| Compound | Space group | Method | Second-order elastic constant C44 [GPa] |
|---|---|---|---|
| Sr4Dy4Si3O16 | Fd-3m | ML-r2SCAN meta-GGA | 86.4 |